Estimated by a model fitted to DFT

F migration by the vacancy mechanism in SrTiO3 (I4/mcm) (tetragonal, on O's site, paired with a vacancy of O, charge +3) was studied in surrogate DFT-HSE06, where its migration barrier equals 0.61 eV.

Within estimated DFT-HSE06, a defect pair of As-site P and B-site Lu in c-BAs is found to have a binding energy (positive if they attract) (Lu_B(0) + P_As(0) → Lu_B–P_As(0)) of 0.39 eV.

Within surrogate DFT-HSE06, N on O's site next to interstitial F in alpha-Al2O3 (R-3c) is found to have a binding energy (positive if they attract) (Fermi level at the conduction band's bottom) of -0.35 eV.

Within ML-predicted DFT-HSE06, a defect pair of vanadium in an interstitial position and Zr-site Si in monoclinic ZrO2 (P21/c, No. 14) is found to have a binding energy (positive if they attract) (Si_Zr(0) + vanadium_i(0) → Si_Zr–vanadium_i(0)) of 1.18 eV.

A defect pair of Cr in an interstitial position and Ga-site Ge in β-Ga2O3 (C2/m, No. 12) was studied in ML-DFT-HSE06, where its binding energy (positive if they attract) (Ge_Ga(+1) + Cr_i(+3) → Ge_Ga–Cr_i(+4)) equals -1.15 eV.

Within ML-DFT-HSE06, K on Zr's site next to Mg on Hf's site in HfZrO4 (Pc) (an ordered alloy) is found to have a binding energy (positive if they attract) (K_Zr(+1) + Mg_Hf(0) → K_Zr–Mg_Hf(+1)) of 1.83 eV.

A defect pair of Cl in an interstitial position and a substitutional Bi atom in c-Si was studied in ML-DFT-HSE06, where its binding energy (positive if they attract) (Bi_Si(0) + Cl_i(0) → Bi_Si–Cl_i(0)) equals 0.58 eV.

Mg on Zn's site next to Na on Zn's site in zinc-blende ZnSe (F-43m) was studied in ML-predicted DFT-HSE06 (remark: shallow levels aren't counted), where its transition level above valence band (0/-1) equals 0.04 eV.

Sc on Ce's site next to Y on Ce's site in ceria (CeO2) (Fm-3m) was studied in ML-predicted DFT-HSE06, where its binding energy (positive if they attract) (Sc_Ce(+1) + Y_Ce(-1) → Sc_Ce–Y_Ce(0)) equals 0.76 eV.

A defect pair of the Ge vacancy and O-site C in rutile GeO2 was studied in estimated DFT-HSE06, where its binding energy (positive if they attract) (between neutral defects) equals 6.3 eV.

Within ML-DFT-HSE06, Ru_i diffusion in hexagonal BN (charge state +2) is found to have a migration barrier of 0.82 eV.

Within surrogate DFT-HSE06, a defect pair of Co in an interstitial position and W-site Mo in 2H-WSe2 is found to have a binding energy (positive if they attract) (Mo_W(0) + Co_i(+1) → Mo_W–Co_i(+1)) of -0.07 eV.

A defect pair of Si-site Sn and Si-site Sn in β-Si3N4 was studied in estimated DFT-HSE06 (remark: shallow levels aren't counted), where its transition level above valence band (-2/-4) equals 4.98 eV.

Within ML-predicted DFT-HSE06, a defect pair of Na in an interstitial position and Hf-site Y in HfO2 (Pca21, No. 29) (remark: shallow levels aren't counted) is found to have a transition level above valence band (+1/0) of 0.44 eV.

Within ML-DFT-HSE06, a defect pair of Ga-site Zn and N-site Si in wurtzite GaN (P63mc, No. 186) is found to have a binding energy (positive if they attract) (between neutral defects) of 1.8 eV.

A defect pair of La-site Y and La-site Mn in hexagonal La2O3 (P-3m1, No. 164) was studied in ML-DFT-HSE06, where its binding energy (positive if they attract) (Fermi level at the conduction band's bottom) equals -0.05 eV.